Approximate values from a learned model for real and hypothetical materials.

Crystal	Symmetry	Theory	Absorption cross section per unit volume of a small sphere in water from 700 to 1350 nm [μm²/μm³]
Ca3Al9NO8	P31m	ML-r2SCAN	7.5